Estimates from a network trained on simulations for materials that may not exist (not calculations)

When a dilute solid solution of magnesium in Ge (I4_1/amd) is calculated with ML-DFT-r2SCAN, the heat of solution from its element is 0.29 eV.